# Estimates from a network trained on simulations for materials that may not exist

ML-HSE06 gives interstitial H in Mg2TiO4 (P4122) (remark: further charges may be stable) a transition level above valence band (+1/0) of 4.12 eV.
ML-r²SCAN gives amorphous Al$_2$O$_3$–Sc$_2$O$_3$–SrO (37.3 mol% Al$_2$O$_3$, 32.2 mol% Sc$_2$O$_3$, 30.5 mol% SrO) (remark: a learned potential made the glass) a formation energy of -3.36 eV/atom.
ML-r²SCAN and r²SCAN+rVV10 predicts that BaZnF4 (Pnna) has a static dielectric constant of 10.1.
ML-HSE06 gives the (112) face of tetragonal CsCuC$_2$ (P4$_2$/mmc) (from the bulk band edges) an ionization potential of 4.80 eV.